Estimated by a model fitted to DFT

ML-predicted r²SCAN+rVV10 gives Fm-3m La(111) on Pm-3m MgPd(110) an interfacial work of separation of 2.1 J m⁻².